# ML estimates for real and hypothetical materials

With ML-r²SCAN+rVV10 with HSE06 band edges, we obtain for Al3Sc (111) bonded to SiO2 (100) (rutile structure) an electron barrier height of 2.4 eV. With ML-r²SCAN+rVV10 with HSE06 band edges, we obtain for Ag (001) bonded to Mg-terminated KMgF3 (001) (cubic perovskite structure) an electron barrier height of 4.4 eV. Calculations on Ti (0001) bonded to ZrO2 (001) (tetragonal zirconia structure) with ML-r²SCAN+rVV10 with HSE06 band edges yield an electron barrier height of 0.9 eV. Calculations on Al (111) bonded to SrO-terminated SrTiO3 (001) (cubic perovskite structure) with ML-r²SCAN+rVV10 with HSE06 band edges yield an electron barrier height of 0.1 eV. Calculations on In (101) bonded to Li2CO3 (001) (zabuyelite structure) with ML-r²SCAN+rVV10 with HSE06 band edges yield an electron barrier height of 3.3 eV. Calculations on Zn (0001) bonded to Ti-terminated PbTiO3 (100) (tetragonal perovskite structure) with ML-r²SCAN+rVV10 with HSE06 band edges yield an electron barrier height of 0.8 eV. With ML-r²SCAN+rVV10 with HSE06 band edges, we obtain for Fe(110) on SrHfO3(001) (orthorhombic perovskite structure) an electron barrier height of 1.6 eV. Calculations on Zn (0001) bonded to La-terminated La2SiO5 (010) (X1 oxyorthosilicate structure) with ML-r²SCAN+rVV10 with HSE06 band edges yield an electron barrier height of 2.3 eV.